PdAlCr₄S₈ (No. 119); ML-r²SCAN; conduction-band effective mass: 3.2 m_e
C14H14BrNO2 (Cc); ML-r2SCAN+rVV10; conduction-band effective mass: 7.0 m_e
Cu4TiTe4 (P-43m); ML-r²SCAN; conduction-band effective mass: 1.53 m_e
BaZr₂V₂SeClO₁₄ (No. 146); ML-r²SCAN; conduction-band effective mass: 10.4 m_e
Al₅Sb₃Se₃ (No. 25); ML-r2SCAN+rVV10; conduction-band effective mass: 0.32 m_e
Na3Al2Sb3 (Cmcm); ML-r2SCAN+rVV10; conduction-band effective mass: 0.44 m_e
Ag₂RhV₂Se₆ (No. 2); ML-r²SCAN; conduction-band effective mass: 3.2 m_e
K₂SbAsF₁₂ (No. 132); ML-r²SCAN; conduction-band effective mass: 1.18 m_e
NaAuTeO₅ (No. 14); ML-r²SCAN; conduction-band effective mass: 1.91 m_e
Mn2MoO6 (Pnnm); ML-r2SCAN+U; conduction-band effective mass: 1.97 m_e
MnNiS3O12 (C2); ML-r2SCAN+U; conduction-band effective mass: 9.3 m_e
MgMn₂O₃ (No. 44); ML-r2SCAN+rVV10; conduction-band effective mass: 0.37 m_e
BiVS3 (P21/m); ML-r²SCAN; conduction-band effective mass: 2.11 m_e
MgCuMoSO8 (C2221); ML-r²SCAN; conduction-band effective mass: 12.0 m_e
Ga₄NbO₈ (No. 12); ML-r²SCAN; conduction-band effective mass: 3.1 m_e
Li₃Ga₇N₈ (No. 26); ML-r²SCAN; conduction-band effective mass: 0.228 m_e
MgAl₂SiO₆ (No. 13); ML-r²SCAN; conduction-band effective mass: 0.43 m_e
AlHClF (Immm); ML-r2SCAN+rVV10; conduction-band effective mass: 0.56 m_e
C7H7NO3Cl (P-1); ML-r2SCAN+rVV10; conduction-band effective mass: 5.1 m_e
Cu2RbOsO4 (F222); ML-r²SCAN; conduction-band effective mass: 5.9 m_e
Sr₃Sc₂O₅Br₂ (No. 139); ML-r²SCAN; conduction-band effective mass: 0.69 m_e
Cs₂MoBr₄F₂ (No. 69); ML-r2SCAN+U+rVV10; conduction-band effective mass: 14.0 m_e
P12H11ClFeO (I-42m); ML-r2SCAN+rVV10; conduction-band effective mass: 5.2 m_e
AgCuGaAlS4 (Pmm2); ML-r2SCAN+rVV10; conduction-band effective mass: 0.242 m_e
ZrNb₂Cl₆ (No. 2); ML-r2SCAN+rVV10; conduction-band effective mass: 6.5 m_e
Y₂O₂S (No. 139); ML-r²SCAN; conduction-band effective mass: 0.90 m_e
SrMg₃In₂P₂N₈ (No. 2); ML-r²SCAN; conduction-band effective mass: 0.36 m_e
Zr₆MnSnPb₈O₂₄ (No. 1); ML-r²SCAN; conduction-band effective mass: 0.87 m_e
Rb₂VTeSe₂ (No. 12); ML-r2SCAN+rVV10; conduction-band effective mass: 3.0 m_e
MgIrF6 (R-3); ML-r²SCAN; conduction-band effective mass: 21.8 m_e
Ga8SbAs7 (F-43m); ML-r²SCAN; conduction-band effective mass: 0.054 m_e
Cs₂MnO₂ (No. 72); ML-r2SCAN+rVV10; conduction-band effective mass: 0.44 m_e